tau-boride Co21Ti2B6 by ML-r²SCAN => shear wave velocity 3.5 km s⁻¹